Within ML-r²SCAN, orthorhombic CaPdSc2 in Cmcm is found to have an orientation-averaged linear expansion coefficient α(300 K) of 13.5 ppm/K.

tetragonal TiFe4Ge3 in P4/mmm was studied in ML-r²SCAN, where its compression modulus equals 143 GPa.

Within ML-r2SCAN+U, the selenium–copper anti-site defect pair in monoclinic Sr2Nb2CuSeO10 in P21/m (charge: 0) is found to have a formation energy of a pair of neighbouring anti-site defects of 1.98 eV.

Within ML-r2SCAN+rVV10, a film of PrMg(100) on KLaO2(0001) (remark: this method failed a lab check) is found to have a work of interfacial separation of 0.23 J/m2.

A Hg antisite on the I site in tetragonal ordered Hg0.5Zn0.5I in I-4m2 (in the growth regime where the defect forms most readily) was studied in ML-r2SCAN with HSE06 band edges (remark: further charges may be stable), where its defect formation energy at mid-gap equals 1.39 eV.

the monoclinic LiSrBO3 (102) surface in P21/c was studied in ML-r²SCAN, where its ionization potential (IP) equals 4.74 eV.

Within ML-HSE06 with spin–orbit coupling, an In0.3125Al0.25Ga0.4375As0.25P0.75/InAlP (25% In) heterostructure, (001) orientation, at the in-plane lattice constant of GaAs (remark: this method failed a lab check) is found to have a valence band offset ΔE_v (positive if lower in In0.25Al0.75P) of 0.37 eV.

a KTa0.25Sb0.75O3/YScO3 heterostructure, (001) orientation, at the in-plane lattice constant of BiAl0.5Sc0.5O3 was studied in an ML model of a dielectric-dependent hybrid with spin–orbit coupling (remark: this method failed a lab check), where its conduction band offset ΔE_c (positive if lower in KTa0.25Sb0.75O3) equals 3.87 eV.